The following values are all machine-learning estimates of the named functional's results, rather than calculations or measurements. Some random noise has been added.

The predicted relaxed work of adhesion for an overlayer of Al<sub>3</sub>Sc(111) on FeB-type TiSi(001) with 5.7 aluminum atoms per square nanometre at the buried interface (remark: not checked against measurements), using ML-r²SCAN, is about 1.8 J/m².
The short answer is that the ML-HSE complex binding energy for neutral defects (energy released on pairing) for a Fe–Y defect pair (FeGe–YGe) in zinc blende Si0.5Ge0.5 (F-43m, ordered alloy) is about 1.1 eV.
Applied to the Ba<sub>C</sub>–Li<sub>C</sub> center in diamond (carbon), ML-HSE gives the E<sub>bind</sub> (neutral defects, isolated defects minus complex) as 7.8 eV.
ML-r²SCAN predicts the work of separation (relaxed separated slabs minus the joined interface, per unit area, with the impurity on its preferred side) for the interface between Cu(001) and TiSi-terminated Mn5Si3-type Ti<sub>5</sub>Si<sub>3</sub>(10-11) containing hydrogen at 3/4 monolayer coverage (remark: not checked against measurements) to be 1.9 J/m².
We consider a Fe-on-Ge substitution adjacent to a Sr-on-Ge substitution in zinc blende Si0.5Ge0.5 (ordered mixed crystal), for which the ML-HSE pairing energy (> 0 is attractive) for neutral defects is 1.3 eV.
Estimated film-substrate work of separation (including relaxation, with the impurity remaining on the surface where it is more stable) for Sb(0001) on CuAl2-type W<sub>2</sub>B(101) with 10.9 chlorine atoms per square nanometre trapped beneath the film (remark: not checked against measurements) (ML-r²SCAN): 0.1 J/m².
The ML-r²SCAN bulk-to-interface transfer energy (dopant energy at the best interface site minus that in the semiconductor) for a single chlorine interstitial placed at the VGe<sub>2</sub>-on-SiGe(110) interface (remark: an idealized interface) is -2.3 eV.
ML-HSE puts the binding energy for neutral defects (positive = bound) for a pair made of a Si-on-O substitution and a Si-on-O substitution in anatase TiO$_2$ (I4$_1$/amd, #141) at about -2.26 eV.
Method: ML-HSE; property: association energy (neutral defects, positive = bound); structure: a Cu_Ge-As_Ge pair in Ge (germanium); value: about 1.57 eV.
Estimated pair binding energy for neutral defects (positive means attraction) for a pair made of Sb at a substitutional site and Mn in an interstitial position in diamond cubic Si (No. 227) (ML-HSE): 0.4 eV.
Modelling the Ca_Si–B_Si complex in diamond cubic Si with ML-HSE, one finds that the binding energy (positive if they attract) (between neutral defects) is 1.3 eV.
We report the ML-r²SCAN segregation energy (final minus initial energy as the dopant leaves the semiconductor interior for the best interface site) for an interface between La<sub>5</sub>Si<sub>3</sub> and Si(001) containing bismuth substituting for Si (remark: an idealized interface) as about -1.6 eV.
Within ML-HSE, the binding energy (positive if they attract) (between neutral defects) for cobalt at the beryllium position paired with an interstitial silver atom (Co_Be–Ag_i) in wurtzite BeO comes to about 1.4 eV.
